Values estimated by a neural network for real and hypothetical materials.

a-SiO$_{2}$/a-HfO$_{2}$ interface with Sr–P oxide interlayer (cation ratio 75:25)
functional: ML-DFT-r2SCAN
remark: a learned potential made the glass; this method failed a lab check; the HfO2 is largely crystalline
ΔVt: -0.94 V

a-SiO$_{2}$/a-HfO$_{2}$ interface with Li–P oxide interlayer (cation ratio 50:50)
functional: ML-DFT-r2SCAN
remark: a learned potential made the glass; this method failed a lab check; the HfO2 is largely crystalline
ΔVt: -0.74 V

a-SiO$_{2}$/a-HfO$_{2}$ interface with Ta–Dy oxide interlayer (cation ratio 75:25)
functional: ML-DFT-r2SCAN
remark: a learned potential made the glass; this method failed a lab check; the HfO2 is largely crystalline
ΔVt: -0.15 V

a-SiO$_{2}$/a-HfO$_{2}$ interface with Ag–Bi oxide interlayer (cation ratio 75:25)
functional: ML-DFT-r2SCAN
remark: a learned potential made the glass; this method failed a lab check; the HfO2 is largely crystalline
ΔVt: -0.91 V

a-SiO$_{2}$/a-HfO$_{2}$ interface with Ta–Ca oxide interlayer (cation ratio 75:25)
functional: ML-DFT-r2SCAN
remark: a learned potential made the glass; this method failed a lab check; the HfO2 is largely crystalline
ΔVt: -0.32 V

a-SiO$_{2}$/a-HfO$_{2}$ interface with Be–Li oxide interlayer (cation ratio 50:50)
functional: ML-DFT-r2SCAN
remark: a learned potential made the glass; this method failed a lab check; the HfO2 is largely crystalline
ΔVt: -0.45 V

a-SiO$_{2}$/a-HfO$_{2}$ interface with Nb–Ti oxide interlayer (cation ratio 75:25)
functional: ML-DFT-r2SCAN
remark: a learned potential made the glass; this method failed a lab check; the HfO2 is largely crystalline
ΔVt: -0.20 V

a-SiO$_{2}$/a-HfO$_{2}$ interface with Al–Mo oxide interlayer (cation ratio 75:25)
functional: ML-DFT-r2SCAN
remark: a learned potential made the glass; this method failed a lab check; the HfO2 is largely crystalline
ΔVt: 0.13 V

amorphous SiO2/HfO2 with an oxide layer of 50% In and 50% V
functional: ML-DFT-r2SCAN
remark: a learned potential made the glass; this method failed a lab check; the HfO2 is largely crystalline
ΔVt: -0.14 V

a-SiO$_{2}$/a-HfO$_{2}$ interface with Bi–Sr oxide interlayer (cation ratio 75:25)
functional: ML-DFT-r2SCAN
remark: a learned potential made the glass; this method failed a lab check; the HfO2 is largely crystalline
ΔVt: -0.90 V

amorphous SiO2/HfO2 with an oxide layer of 75% Sr and 25% Sc
functional: ML-DFT-r2SCAN
remark: a learned potential made the glass; this method failed a lab check; the HfO2 is largely crystalline
ΔVt: -0.96 V

a-SiO$_{2}$/a-HfO$_{2}$ interface with Tl–Sr oxide interlayer (cation ratio 75:25)
functional: ML-DFT-r2SCAN
remark: a learned potential made the glass; this method failed a lab check; the HfO2 is largely crystalline
ΔVt: -1.18 V

a-SiO$_{2}$/a-HfO$_{2}$ interface with Tb–Zr oxide interlayer (cation ratio 50:50)
functional: ML-DFT-r2SCAN
remark: a learned potential made the glass; this method failed a lab check; the HfO2 is largely crystalline
ΔVt: -0.25 V

a-SiO$_{2}$/a-HfO$_{2}$ interface with Na–Cs oxide interlayer (cation ratio 75:25)
functional: ML-DFT-r2SCAN
remark: a learned potential made the glass; this method failed a lab check; the HfO2 is largely crystalline
ΔVt: -1.92 V

a-SiO$_{2}$/a-HfO$_{2}$ interface with Sn–Tc oxide interlayer (cation ratio 75:25)
functional: ML-DFT-r2SCAN
remark: a learned potential made the glass; this method failed a lab check; the HfO2 is largely crystalline
ΔVt: -0.07 V

a-SiO$_{2}$/a-HfO$_{2}$ interface with Mg–Be oxide interlayer (cation ratio 75:25)
functional: ML-DFT-r2SCAN
remark: a learned potential made the glass; this method failed a lab check; the HfO2 is largely crystalline
ΔVt: -0.26 V